Estimates, from a fitted model

Each compound, then its ML-estimated optical refractive index
ZnSe₀.₉₅S₀.₀₅ = 2.46
TeH8N2F6 = 1.53
Cu₂MnS₂O₁₄H₁₂ = 1.64
Cs₂SCl₆ = 1.93
Sr(BrO₃)₂ = 1.69
H₃WNO₃ = 1.76
K₂CuBr₄H₄O₂ = 1.72
TbMnS2Br = 2.35
BH4MnO3 (space group Pbcm) = 1.61
Sr₃LaRhO₆ = 2.14
Li₂MgS₂O₁₂H₈ (space group P2₁/c) = 1.49
RbMnCl₃ = 1.67
RbBe₂GaO₃F₂ (space group R32) = 1.55
Tl₁.₈Rb₀.₂Mn₂S₃O₁₂ = 1.68
CoF₁₂Sb₂ = 1.43
NaZr₂YO₆ (space group R3̄c) = 2.01
SrCa₂BN₃ = 2.16
BaTi(GeO3)3 = 1.83
SrSi₂ZnO₆ = 1.72
Sr₂K₂S₃O₁₂ (space group P2₁2₁2₁) = 1.56
Gd₃Cr₅O₁₂ = 2.21
CuBrCl = 2.41
LaBiO3 = 2.34
AgHCI3 = 2.31